# Neural-network predictions for possibly hypothetical materials (not calculations)

[ML-r2SCAN+rVV10] YTlS2 (space group R3m, No. 160): predicted gap slope with log volume = 4.31 eV